Estimated by a model fitted to DFT

{"formula": "zinc-blende GaAs", "sg": "F-43m", "case": "Cu at a site normally held by Ga and Re substituting for Ga on neighbouring sites", "xc": "surrogate HSE06", "reaction energy gain for Cu_Ga(-2) + Re_Ga(0) → Cu_Ga–Re_Ga(-2) [eV]": 0.09}
{"formula": "β-Ga2O3", "case": "1NN complex of Hf on the Ga sublattice with Mo at a site normally held by Ga", "xc": "ML-predicted HSE06", "complex binding energy with E_F at the host's own trapped hole's level [eV]": -1.81}
{"formula": "zinc-blende ZnS", "case": "As on Zn's site next to interstitial Na", "xc": "surrogate HSE06", "binding energy for As_Zn(-1) + Na_i(+1) → As_Zn–Na_i(0) [eV]": 0.83}
{"formula": "rutile TiO2", "sg": "P42/mnm", "case": "Mo_Ti substitution next to a K_i interstitial", "xc": "ML-estimated HSE06", "binding energy with pair and constituents neutral [eV]": 0.06}
{"formula": "θ-Al2O3", "case": "one Li atom in place of a host Al atom immediately neighbouring Lu occupying one Al site", "xc": "surrogate HSE06", "binding energy of the complex formed via Li_Al(0) + Lu_Al(0) → Li_Al–Lu_Al(0) [eV]": 0.48}
{"formula": "diamond-cubic Ge", "case": "1NN complex of the Ni_i defect with the Sn_Ge substitutional defect", "xc": "estimated HSE06", "Fermi-level-dependent binding energy at the valence band's top [eV]": -0.03}
{"formula": "diamond cubic Si", "sg": "Fd-3m", "case": "nearest-neighbor pair of B on the Si site and As at a Si site", "xc": "surrogate HSE06", "complex binding energy with E_F at the conduction band's bottom [eV]": 0.37}
{"formula": "alpha-quartz SiO2", "sg": "P3221", "case": "complex of carbon replacing an oxygen atom and a vacancy on the silicon site", "xc": "surrogate HSE06", "binding energy (positive if they attract) (Fermi level at the conduction band's bottom) [eV]": -3.27}